Estimated by a model fitted to DFT

estimated r2SCAN+rVV10 run on film of tetragonal TiAlN₂(001) [rock salt (100)] on cubic MgSe₂(100) (remark: this method failed a lab check: work of separation) finished: ideal work of separation = 1.45 J m⁻²
estimated r2SCAN+rVV10 run on film of monoclinic Ni₃Sn₄(100) on cubic Co₂MnAl(100) finished: ideal work of separation = 3.57 J m⁻²
estimated r2SCAN+rVV10 run on P6/mmm YCu5(0001) on Pnma NiSi(001) finished: ideal work of separation = 3.23 J m⁻²
estimated r2SCAN+rVV10 run on film of orthorhombic BaAg₂(011) on orthorhombic CaH₂(001) (remark: this method failed a lab check: work of separation) finished: ideal work of separation = 1.07 J m⁻²